A fitted model's guesses (not simulated directly)

ML-DFT (r2SCAN) run on trigonal ScMg₄Zn₇ (#156) finished: imaginary part of the dielectric constant due to interband transitions at 5 eV = 3.2
ML-DFT (r2SCAN) run on tetragonal CaCu₂Ag₃B₄Rh₁₀ (#127) finished: imaginary part of the dielectric constant due to interband transitions at 5 eV = 6.7
ML-DFT (r2SCAN) run on orthorhombic La₂Pd₃Ga₂ (#63) finished: imaginary part of the dielectric constant due to interband transitions at 5 eV = 7.4
ML-DFT (r2SCAN) run on V14WMo (Cmmm) finished: imaginary part of the dielectric constant due to interband transitions at 5 eV = 11
ML-DFT (r2SCAN) run on orthorhombic Ni₃P₃Si₂ (#47) finished: imaginary part of the dielectric constant due to interband transitions at 5 eV = 11
ML-DFT (r2SCAN) run on orthorhombic Dy₃Cu₄Ag₄ (#71) finished: imaginary part of the dielectric constant due to interband transitions at 5 eV = 5.2
ML-DFT (r2SCAN) run on Ta7MnNb12Mo8 (R-3m) finished: imaginary part of the dielectric constant due to interband transitions at 5 eV = 19
ML-DFT (r2SCAN) run on tetragonal YTa₂Os₃ (#123) finished: imaginary part of the dielectric constant due to interband transitions at 5 eV = 16
ML-DFT (r2SCAN) run on trigonal Ni₃Pt₃Rh₁₀ (#143) finished: imaginary part of the dielectric constant due to interband transitions at 5 eV = 5.0
ML-DFT (r2SCAN) run on tetragonal Nb₄W₅Ni (#123) finished: imaginary part of the dielectric constant due to interband transitions at 5 eV = 21
ML-DFT (r2SCAN) run on tetragonal Ti₂TaMnN (#123) finished: imaginary part of the dielectric constant due to interband transitions at 5 eV = 10
ML-r²SCAN+rVV10 run on hexagonal Zr₃TeSe₂ (#187) finished: imaginary part of the dielectric constant due to interband transitions at 5 eV = 9
ML-r²SCAN+rVV10 run on ScO (P-6m2) finished: imaginary part of the dielectric constant due to interband transitions at 5 eV = 2.2
ML-DFT (r2SCAN) run on CaLaLi4Si2 (P-6m2) finished: imaginary part of the dielectric constant due to interband transitions at 5 eV = 5.9
ML-DFT (r2SCAN) run on BaAu2In (R-3m) finished: imaginary part of the dielectric constant due to interband transitions at 5 eV = 5.2
ML-DFT (r2SCAN) run on monoclinic Ca₃Zn₂Sn₇ (#10) finished: imaginary part of the dielectric constant due to interband transitions at 5 eV = 4.9
ML-DFT (r2SCAN) run on In2Au3GaCo4 (P-4m2) finished: imaginary part of the dielectric constant due to interband transitions at 5 eV = 7.0
ML-DFT (r2SCAN) run on ZrPdGa2 (Cmcm) finished: imaginary part of the dielectric constant due to interband transitions at 5 eV = 11
ML-DFT (r2SCAN) run on monoclinic Hf₂Al₆Co₉SnIr₂ (#8) finished: imaginary part of the dielectric constant due to interband transitions at 5 eV = 10
ML-DFT (r2SCAN) run on rhombohedral SiGa₆Ni₁₂ (#166) finished: imaginary part of the dielectric constant due to interband transitions at 5 eV = 10
ML-DFT (r2SCAN) run on tetragonal CaSc₂Ga₂ (#127) finished: imaginary part of the dielectric constant due to interband transitions at 5 eV = 8.3
ML-DFT (r2SCAN) run on tetragonal Sr₂CuCo₇ (#99) finished: imaginary part of the dielectric constant due to interband transitions at 5 eV = 4.3
ML-DFT (r2SCAN) run on monoclinic Ir₄Ge₅ (#11) finished: imaginary part of the dielectric constant due to interband transitions at 5 eV = 14
ML-DFT (r2SCAN) run on trigonal VMoGaC (#164) finished: imaginary part of the dielectric constant due to interband transitions at 5 eV = 13